Rough figures, taken from calculations and perturbed at random

Q: What does approximate HSE06 give for S replacing an O atom next to Ta substituting for Hf in monoclinic HfO2 (remark: the host may rearrange around S_O–Ta_Hf(+7); S_O–Ta_Hf(+7) may not be converged; the host may rearrange around S_O(+6); S_O(+6) may not be converged; a level of S_O–Ta_Hf may be missing)?
A: The stabilization energy of the pair in S_O(+6) + Ta_Hf(+1) → S_O–Ta_Hf(+7) is -1.34 eV.

Q: What does approximate r2SCAN give for the -2 state of Si-site P with an adjacent Si vacancy in 4H-SiC (unpaired electrons: 1)?
A: The activation energy for migration (within the (0 0 1) plane) is 3.05 eV.

Task: estimate the approximate HSE06 result for a zirconium atom occupying an aluminum site beside yttrium in place of one aluminum atom in α-Al2O3.
Answer: binding energy with pair and constituents neutral 0.08 eV

Task: estimate the approximate HSE06 result for the nearest-neighbour pair of Al at a site normally held by Ge and Al on the Ge sublattice in alpha-quartz GeO2.
Answer: energy released by the reaction Al_Ge(-1) + Al_Ge(0) → Al_Ge–Al_Ge(-1) -0.17 eV

Task: estimate the approximate HSE06 result for the Sb_Si-C_i complex in silicon.
Answer: defect-pair binding energy for Sb_Si(+1) + C_i(+1) → Sb_Si–C_i(+2) 0.2 eV

Task: estimate the approximate HSE06 result for Si on In's site next to interstitial H in zinc-blende InP.
Answer: binding energy (Fermi level at the valence band's top) -0.26 eV

Q: What does approximate HSE06 give for a complex of the O_i defect and a single O interstitial at nearest-neighbour separation in bixbyite In2O3 (Ia-3)?
A: The transition level above valence band (+1/0) is 0.83 eV.

Q: What does approximate HSE06 give for interstitially diffusing In carrying total charge +3 in AlN (wurtzite) (remark: r2SCAN's barrier changed by +0.38 eV from the smaller supercell to the larger, so it may not be converged in the cell's size; In r2SCAN a form with the displaced host atom further from the guest, or the host further rearranged, lies up to 0.3 eV below the lowest compact form)?
A: The migration energy (within the (0 0 1) plane) is 2.16 eV.

Task: estimate the approximate HSE06 result for Al substituting for B next to C occupying one B site in h-BN (P63/mmc) (remark: some electrons of Al_B–C_B(-2) may be the host's own; the host may rearrange around Al_B–C_B(-2); some electrons of Al_B(-2) may be the host's own).
Answer: equilibrium binding energy at the conduction band's bottom 0.18 eV